Estimated by a model fitted to DFT

[ML-predicted HSE06] m-HfO2, nearest-neighbor pair of tungsten in place of one hafnium atom and selenium replacing an oxygen atom (remark: shallow levels aren't counted): transition level for +8/+6 relative to the VBM = 0.42 eV